Estimates, from a fitted model

Columns: ML-estimated phononic thermal conductivity [W m⁻¹ K⁻¹]; ML-estimated average atomic volume [Å³]
ErScN is 12, 17.48
Sn₂TeRu is 2.4, 23.2
MnPd₂S₃ is 5.9, 18.14
BaNa₀.₉₂Rb₀.₀₈P is 1.3, 29.1
AuInSe₂ is 0.8, 26.3
LaAsO is 4.1, 20.2
TeSb is 0.79, 31.7
Zn(BeP)₂ is 9, 14.09
Li₃Ce₄Ta₃Sb₁₁ is 2.0, 25.1
MnGa₂Ni (Cmcm, orthorhombic) is 5.4, 13.17